Properties predicted by machine learning for possibly hypothetical materials (not first-principles results).

* Mg3ZnS4 (space group Pmn21), Mg-site Ni (Ni_Mg), in the growth that favours it most: ML-r2SCAN with HSE06 band edges (remark: further charges may be stable) formation energy with Fermi level in mid gap 0.56 eV
* Fe2GeMoIr2Rh18 (space group Fm-3m): ML-r2SCAN plasma frequency 4.43 eV